orthorhombic Cs4SF2 (Cmcm) by ML-r2SCAN+rVV10 => hole effective mass m_h* 4.1 m₀